ZnAl₂SiN₄ (space group Fdd2) / ML-r2SCAN / mean longitudinal polar phonon: 101 meV
MgCaZnSb2 (space group Cmc21) / ML-r²SCAN+rVV10 and r²SCAN / mean longitudinal polar phonon: 23 meV
NdTaS₂O₂ (space group C2/c) / ML-r2SCAN / mean longitudinal polar phonon: 47 meV
Pb₅Bi₂S₁₀ (lead bismuth sulfide) (space group Cc) / ML-r2SCAN / mean longitudinal polar phonon: 23 meV
Mg2BN2Cl (space group C2/c) / ML-r2SCAN / mean longitudinal polar phonon: 50 meV
SrCaS3 (space group P1) / ML-r2SCAN / mean longitudinal polar phonon: 30 meV
Tl₃GaSe₃ (thallium gallium selenide) (space group P2₁/m) / ML-r²SCAN+rVV10 and r²SCAN / mean longitudinal polar phonon: 14 meV
Ba5V3O12Cl (space group P63/m) / ML-r2SCAN / mean longitudinal polar phonon: 38 meV
BaNa₂Ge₂N₄O₆ (space group P-1) / ML-r2SCAN / mean longitudinal polar phonon: 36 meV
AmSc₇Be₄Te₁₆ (americium scandium beryllium telluride) (space group P1) / ML-r²SCAN+rVV10 and r²SCAN / mean longitudinal polar phonon: 27 meV
BaMnO₂ (barium manganese oxide) (space group P3₁21) / ML-r2SCAN / mean longitudinal polar phonon: 46 meV
Sr₂GaRhO₅ (strontium gallium rhodium oxide) (space group Cmc2₁) / ML-r2SCAN / mean longitudinal polar phonon: 53 meV
ordered MgSe₀.₂S₀.₈ (space group I4/mmm) / ML-r2SCAN / mean longitudinal polar phonon: 47 meV
Cd(H2AsO2)2 (space group C2/c) / ML-r²SCAN+rVV10 and r²SCAN / mean longitudinal polar phonon: 40 meV
Ba3CaSn3O10 (space group Pmma) / ML-r2SCAN / mean longitudinal polar phonon: 55 meV
MgClF (space group P4/nmm) / ML-r2SCAN / mean longitudinal polar phonon: 48 meV
InAl(GdO₃)₂ (space group R-3) / ML-r2SCAN / mean longitudinal polar phonon: 61 meV
CaPtH6 (space group F-43m) / ML-r²SCAN+rVV10 and r²SCAN / mean longitudinal polar phonon: 38 meV
TbSb₃Se₆ (space group P2₁/m) / ML-r²SCAN+rVV10 and r²SCAN / mean longitudinal polar phonon: 17 meV
Rb2CaGaGe4O13 (space group P63/mmc) / ML-r2SCAN / mean longitudinal polar phonon: 46 meV
CH14CoN11O7 (space group I41md) / ML-r²SCAN+rVV10 and r²SCAN / mean longitudinal polar phonon: 50 meV
NaNO₃ (nitrate of soda) (space group R3m) / ML-r2SCAN / mean longitudinal polar phonon: 44 meV
Cs2PdBr4 (space group P4/mmm) / ML-r²SCAN+rVV10 and r²SCAN / mean longitudinal polar phonon: 12 meV
Ag₂Al₂O₃S (space group C2) / ML-r²SCAN+rVV10 and r²SCAN / mean longitudinal polar phonon: 44 meV
LiSc(CO₃)₂ (space group C2/c) / ML-r2SCAN / mean longitudinal polar phonon: 77 meV
Ca₃AlAs₃ (calcium aluminum arsenide) (space group Pnma) / ML-r2SCAN / mean longitudinal polar phonon: 29 meV
LiErW₂O₈ (lithium erbium tungsten oxide) (space group P2/c) / ML-r2SCAN / mean longitudinal polar phonon: 62 meV
CaSn(AlO₃)₂ (space group R-3) / ML-r2SCAN / mean longitudinal polar phonon: 77 meV
BaZrWO₆ (barium zirconium tungsten oxide) (space group P-31c) / ML-r2SCAN / mean longitudinal polar phonon: 60 meV
Sr₄Ca₄SiGeN₈ (space group P-1) / ML-r2SCAN / mean longitudinal polar phonon: 50 meV
La2Zr2O7 (space group P21) / ML-r2SCAN / mean longitudinal polar phonon: 64 meV